crystal	space group	theory	result
LaCa2Pd2	Cmcm	ML-DFT-r2SCAN	position of the lowest plasmon resonance 9.7 eV
LiBi2HfO6	R3	ML-DFT-r2SCAN	net magnetization 0.001 Bohr magnetons per atom